Calculated results with some random noise added

- polar orthorhombic hafnium dioxide, migration of the manganese interstitial, +3 charge state, unpaired electrons: 4: approximate HSE06 hybrid DFT (remark: r2SCAN's barrier changed by +0.44 eV from the smaller supercell to the larger, so it may not be converged in the cell's size) [0 0 1] migration barrier 2.31 eV
- zinc-blende boron nitride, vacancy-assisted diffusion of substitutional aluminum on boron sites, -3 charge state: approximate r2SCAN meta-GGA three-dimensional migration energy 3.39 eV